Estimates, from a fitted model

For each compound: ML-estimated band gap [eV]; ML-estimated formation enthalpy [eV/atom]; ML-estimated volume per atom [Å³ per atom]; ML-estimated thermal conductivity [W/(cm K)]
Y$_2$Co$_2$P$_2$RhO$_{12}$ | 2.61, -2.5, 11.65, 0.0285
Sm$_2$Ca$_{0.75}$Cu$_{0.25}$O$_4$ | 2.79, -3.5, 14.23, 0.0215
P$_{0.9}$As$_{0.1}$ | 0.39, -0.04, 19.95, 0.090
K$_2$ScNaBr$_6$ | 3.98, -2.0, 32.1, 0.0081
KBaSbS4 | 2.69, -1.2, 29.3, 0.0099
NaSnAsS$_5$ | 2.18, -0.55, 24.3, 0.0118
Sr$_2$Er$_{0.97}$Tm$_{0.03}$RuO$_6$ | 1.45, -2.8, 13.53, 0.0254
NaSeIrS4 | 1.60, -0.55, 21.7, 0.0246
InSb$_{0.1}$P$_{0.9}$ | 1.12, -0.32, 26.2, 0.140
PrIn₀.₉₅Y₀.₀₅O₃ | 4.11, -2.9, 13.75, 0.0313
SrGeAg$_2$Se$_4$ | 1.38, -0.77, 25.3, 0.0051
PdPb$_2$I$_6$ | 1.44, -0.47, 37.8, 0.0055
BaZrAg2Se4 | 1.56, -1.2, 26.8, 0.00499
CsRhO$_2$ | 1.68, -1.2, 20.6, 0.0397
CeSbCl$_2$O$_2$ | 2.79, -2.5, 19.83, 0.0129
Ba$_2$GaNbO$_6$ | 3.68, -3.0, 13.11, 0.0363